Estimates for ideal, clean interfaces

tetragonal Hf3Ge (100)/hexagonal hafnium (0001) | estimated r²SCAN+rVV10 | W_sep: 3.64 J/m2
C2/m NbTe2(10-1) on P3221 SiO2(10-10) | estimated r²SCAN+rVV10 (remark: this method failed a lab check: work of separation) | W_sep: 1.02 J/m2
I4/m Hf5Te4(110) on I4/mcm Mo2B(101) | estimated r²SCAN+rVV10 | W_sep: 2.71 J/m2
B32 LiGa (111)/orthorhombic Cu2SnTe3 (101) | estimated r²SCAN+rVV10 | W_sep: 1.3 J/m2
tetragonal strontium hydride chloride (001)/cubic strontium zirconate (100) | estimated r²SCAN+rVV10 | W_sep: 0.77 J/m2
monoclinic Co2Al9 (001)/orthorhombic barium cerate (001) | estimated r²SCAN+rVV10 (remark: this method failed a lab check: work of separation) | W_sep: 1.67 J/m2
monoclinic zirconium tritelluride (10-1)/hexagonal ruthenium (10-10) | estimated r²SCAN+rVV10 | W_sep: 2.54 J/m2
tetragonal bismuth oxyselenide (101)/rhombohedral iron borate (10-14) | estimated r²SCAN+rVV10 | W_sep: 0.61 J/m2